Values estimated by a neural network for real and hypothetical materials (not calculations)

ML-r2SCAN run on tetragonal Ba1 Bi3 Pt12 [P4/mmm] finished: cohesive energy with spin-orbit coupling = 4.48 eV/atom
ML-r2SCAN run on tetragonal Nb1 Ru5 Ta1 [P4/mmm] finished: cohesive energy with spin-orbit coupling = 6.54 eV/atom
ML-r²SCAN+rVV10 run on tetragonal Bi2 Rb2 S1 Sc2 [I4/mmm] finished: cohesive energy with spin-orbit coupling = 3.57 eV/atom
ML-r2SCAN run on Ba5Se2Fe2 [P-3m1] finished: cohesive energy with spin-orbit coupling = 3.59 eV/atom
ML-r2SCAN run on Mg3Mn2Nb2MoAu12 [R-3] finished: cohesive energy with spin-orbit coupling = 3.94 eV/atom
ML-r2SCAN run on monoclinic O4 Sb1 Ta2 W2 [C2/m] finished: cohesive energy with spin-orbit coupling = 6.61 eV/atom
ML-r2SCAN run on triclinic Ga1 Mo1 Rh6 W1 Zn3 [P1] finished: cohesive energy with spin-orbit coupling = 4.74 eV/atom
ML-r2SCAN run on rhombohedral Ir1 Na6 O6 Tl1 [R-3m] finished: cohesive energy with spin-orbit coupling = 3.58 eV/atom
ML-r2SCAN run on orthorhombic Fe5 Hf4 Ir6 Pd1 Ru4 [Fmmm] finished: cohesive energy with spin-orbit coupling = 6.17 eV/atom
ML-r2SCAN run on triclinic In9 Pd2 Sr3 [P-1] finished: cohesive energy with spin-orbit coupling = 2.96 eV/atom
ML-r²SCAN+rVV10 run on tetragonal Ca1 La2 Po2 [P4/mbm] finished: cohesive energy with spin-orbit coupling = 4.03 eV/atom
ML-r2SCAN run on rhombohedral Cd1 Mn1 S2 [R-3m] finished: cohesive energy with spin-orbit coupling = 3.38 eV/atom